Surrogate-model predictions

Within ML-HSE06, the H-C pair (H_i–C_i) in anatase titanium dioxide is found to have an Eb (positive = bound) for EF at midgap of -0.09 eV. The Y-Be pair (Y_Si–Be_Si) in β-silicon nitride was studied in ML-estimated HSE06, where its Eb (positive = bound) for Be_Si^{×} + Y_Si^{×} → (Be_Si-Y_Si)^{×} equals 1.77 eV.